Estimates from a network trained on simulations for real and hypothetical materials (not first-principles results).

[ML-r²SCAN] F7 Nb1 Pb1 (space group P4/ncc, tetragonal): bulk modulus K = 46 GPa
[ML-PBEsol] Ti2SbAl (space group Cmcm): bulk modulus K = 108 GPa
[ML-r²SCAN] In3 O6 W1 (space group P2/c, monoclinic): bulk modulus K = 163 GPa
[ML-r²SCAN] sodium orthotantalate (space group Imm2, orthorhombic): bulk modulus K = 58 GPa
[ML-r2SCAN+U] Mg3 Mn2 Ni9 O16 V2 (space group P-1, triclinic): bulk modulus K = 191 GPa
[ML-r²SCAN] Al7 Au8 H1 La2 Y14 (space group Fm-3m, cubic): bulk modulus K = 74 GPa
[ML-r²SCAN] Ga1 O6 Sn1 Ta1 (space group P-31c, trigonal): bulk modulus K = 215 GPa
[ML-r²SCAN] O2 Sc1 Zn1 (space group P-4m2, tetragonal): bulk modulus K = 114 GPa
[ML-r²SCAN] Cs2SnAs2O6 (space group P-3m1): bulk modulus K = 53 GPa
[ML-r2SCAN+rVV10] Mg4Al2Ge2Se11 (space group P21): bulk modulus K = 34 GPa
[ML-r²SCAN] Pd5 Sr8 (space group Pm-3m, cubic): bulk modulus K = 31 GPa
[ML-r²SCAN] La3 O1 P1 S2 (space group C2/m, monoclinic): bulk modulus K = 64 GPa
[ML-r²SCAN] Ga1 Hf2 Rh1 (space group C2/m, monoclinic): bulk modulus K = 146 GPa
[ML-r2SCAN+U] nickel metasilicate (space group C2/m, monoclinic): bulk modulus K = 113 GPa
[ML-r²SCAN] Be3 Pd1 V2 (space group P63/mmc, hexagonal): bulk modulus K = 157 GPa
[ML-r²SCAN] C6 La5 Pt4 Sr5 (space group R-3m, rhombohedral): bulk modulus K = 49 GPa